Estimated by a model fitted to DFT

Formula & Method & Remark & Work of separation [J/m²] \\
\hline
P63/mmc Nd(0001) on I4/mcm CoSn2(100) & ML-predicted r2SCAN+rVV10 & - & 2.47 \\
Pm-3m LaZn(111) on R-3c Ni3C(10-14) & ML-predicted r2SCAN+rVV10 & - & 3.48 \\
MoB$_2$(10$\bar{1}$4) with a Mo(110) overlayer & ML-predicted r2SCAN+rVV10 & this method has passed no lab check, and failed one on pairs that react & 4.39 \\
film of tetragonal Ni$_3$P(110) on tetragonal SrNb$_4$O$_6$(001) & ML-predicted r2SCAN+rVV10 & - & 1.5 \\
film of hexagonal NbSi$_2$(10$\bar{1}$0) on Td-WTe$_2$(001) & ML-predicted r2SCAN+rVV10 & - & 1.23 \\
film of trigonal Ta$_2$C(0001) on rhombohedral RbSmO$_2$(10$\bar{1}$1) & ML-predicted r2SCAN+rVV10 & this method failed a lab check: work of separation & 1.14 \\
film of cubic Lu$_2$Ti$_2$O$_7$(110) on cubic Cs$_2$SnCl$_6$(110) & ML-predicted r2SCAN+rVV10 & - & 0.47 \\
P-31m CaSb2O6(10-12) on Immm Rb2PtS2(001) & ML-predicted r2SCAN+rVV10 & - & 0.75 \\